Estimated by a model fitted to DFT

Fm-3m YH2(111) grown on I4/mmm In(101); surrogate r2SCAN+rVV10; work of separation: 1.28 J/m²
Pm-3m CsAu(110) on P42/mnm GeO2(100); surrogate r2SCAN+rVV10; work of separation: 0.6 J/m²